Within ML-r2SCAN with HSE06 band edges, interstitial P in Al2SbP in P-4m2 (remark: further charges may be stable) is found to have a (0/1-) defect level above the top of the valence band of 0.6 eV.
Within ML-r2SCAN+rVV10, MgAg2SbS4 in I-4, no. 82 is found to have a B0 of 54 GPa.
Within ML-r²SCAN, TiW2MoZn2C2 in P3m1 is found to have a heat of formation of -0.2 eV per atom.
Within an ML model of a learned potential, amorphous La2O3–SrO–SiO2 (37.9 mol% La2O3, 40 mol% SrO, 22.1 mol% SiO2) is found to have a density ρ of 5.2 g/cm^3.
Dilute-limit Se incorporation in Ir in Pm-3n, no. 223 was studied in ML-r²SCAN, where its solution enthalpy referenced to the pure solute element equals 2.7 eV.
Zn2Ag2Bi4Se2S7 in P1 was studied in ML-r²SCAN, where its electron effective mass m* equals 0.4 m_0.
the silver niobate–LaGa0.5In0.5O3 heterointerface on KTaO3(001) was studied in an ML model of a dielectric-dependent hybrid+SOC (remark: this method failed a lab check), where its band offset CBM(LaGa0.5In0.5O3) − CBM(AgNbO3) equals 2.3 eV.
The (11-1) surface of LuSbO4 in P21/c was studied in ML-r²SCAN, where its surface energy σ equals 1.3 J/m².
Within ML-HSE, interstitial O in BaAcScZrO6 in C2/m (remark: further charges may be stable) is found to have a (1+/0) defect level above the top of the valence band of 0.6 eV.
Within ML-r²SCAN, MgGaKF6 in P312, no. 149 is found to have a heat of formation of -3.3 eV per atom.
Within ML-HSE06+SOC, the GaAs0.375Sb0.625–In0.3125Al0.6875As0.125P0.875 heterointerface on In0.8125Al0.1875As(110) (remark: this method failed a lab check) is found to have a band offset CBM(In0.3125Al0.6875As0.125P0.875) − CBM(GaAs0.375Sb0.625) of 0.1 eV.
Within ML-HSE, amorphous Ge74Y26 oxide (remark: a learned potential made the glass) is found to have a predicted E_gap (incl. tail states) of 4.7 eV.